Q: What does ML-r2SCAN give for Sn₂TaTi₃ (Cmmm, #65)?
A: The CIELAB lightness L* is 77.5.